formula; space group; method; result
AgCo2F8Sc; Cmmm; ML-HSE06; optical dielectric constant 2.36
BaMnF4; I41/amd; ML-r2SCAN+U+rVV10 and HSE06; optical dielectric constant 2.12
Na4Bi6WCl2O13; P-1; ML-r²SCAN; electronic contribution to the dielectric constant from r2SCAN 4.60
ScCrO3; R3c; ML-HSE06; optical dielectric constant 4.67
Se4Tl4U; C2/m; ML-HSE06; optical dielectric constant 7.92
MoO12ScV3; Im-3; ML-r²SCAN; electronic contribution to the dielectric constant from r2SCAN 4.20
Ba9Ho20Nb6Se18O27; Pnma; ML-HSE06; optical dielectric constant 5.79
Ba6Co3IrLi8O18; C2; ML-r2SCAN and HSE06; optical dielectric constant 4.32
ScTbRhAlO6; Pna21; ML-HSE06; optical dielectric constant 4.60
AsHgRb; P6_3/m; ML-HSE06; optical dielectric constant 8.7
BLi3Na2O4; P-62m; ML-HSE06; optical dielectric constant 2.43
Ag3F12Li3OSe2; Cmcm; ML-r2SCANh; optical dielectric constant 2.43
As15B15BeSe; Cm; ML-r²SCAN; electronic contribution to the dielectric constant from r2SCAN 9.2
BCoO6W; C2; ML-r2SCAN+U and HSE06; optical dielectric constant 5.10
CaFeN2Se; P1; ML-r²SCAN; optical dielectric constant 9.8
F24Fe4Ge3Zr; P-1; ML-HSE06; optical dielectric constant 2.18
Ge2MoO7; P1; ML-HSE06; optical dielectric constant 3.57
Hf2O8SiZr; I-42m; ML-r²SCAN; electronic contribution to the dielectric constant from r2SCAN 4.48
LiRaPO4; P31c; ML-HSE06; optical dielectric constant 2.65
AgInS5Zn3; P1; ML-HSE06; optical dielectric constant 5.43
Ag2Bi2O2SSe; P4mm; ML-HSE06; optical dielectric constant 9.3
Be2Cd5In2Te10; I-42d; ML-r²SCAN; electronic contribution to the dielectric constant from r2SCAN 7.88
CuLi2O4Ti; P-1; ML-HSE06, on the structure from r2SCAN; optical dielectric constant 4.43
C2O6Ti; P2_1/c; ML-r²SCAN; electronic contribution to the dielectric constant from r2SCAN 3.94